Properties predicted by machine learning for real and hypothetical materials (not first-principles results):

Compound; Symmetry; Theory; Density of states at the Fermi level [per eV per atom]
calcium iridium silicide Ca4Ir3Si; R-3m, No. 166; ML-DFT (r2SCAN); 0.413
Y3In2N2; C2/m; ML-DFT (r2SCAN); 0.292
GeScSi; Cmcm, No. 63; ML-DFT (r2SCAN); 0.386
yttrium nickel silicide YNi3Si2; C2/m, No. 12; ML-DFT (r2SCAN); 0.521
ordered Ru3Ga0.5Al0.5; Cmmm, No. 65; ML-DFT (r2SCAN); 0.73
Ca2Pd3CuAs4; P-4m2; ML-DFT (r2SCAN); 0.330
Sc3Cu2Ag3 intermetallic; P-62m, No. 189; ML-DFT (r2SCAN); 0.679
GeLa4Rh6Si8Zr; P-4m2, No. 115; ML-DFT (r2SCAN); 0.520
Y2PaAg intermetallic; P4/mmm, No. 123; ML-DFT (r2SCAN); 1.04
Rh5Sb4Zr; P4/mmm, No. 123; ML-DFT (r2SCAN); 0.621
Co3Ga5 intermetallic; Cmmm, No. 65; ML-DFT (r2SCAN); 0.316
MgTi7C6H2; R-3m, No. 166; ML-DFT (r2SCAN); 0.270